Estimates for ideal, clean interfaces

Calculations on Tl(0001) on MoSi-ended Mo3Si(001) (A15 structure) with surrogate r2SCAN+rVV10 (remark: this method has passed no lab check, and failed one on pairs that react) yield a reversible work per unit area to separate the interface into two free surfaces of 1.64 J/m^2. Calculations on YP(100)/SiSe₂(010) with surrogate r2SCAN+rVV10 (remark: this method failed a lab check: work of separation) yield a work per unit area to separate the interface into two free surfaces of 0.4 J/m^2. With surrogate r2SCAN+rVV10, we obtain for Pm-3m VTc(111) on Pm-3m TiIr3(110) a work per unit area to separate the interface into two free surfaces of 6.18 J/m^2. Calculations on Tc(101̄1)/Ti₃O(0001) with surrogate r2SCAN+rVV10 yield a work per unit area to separate the interface into two free surfaces of 5.8 J/m^2.